NaSMnN·2H2O in P-1, #2 by ML-r²SCAN+rVV10 -> E_f -1.08 eV per atom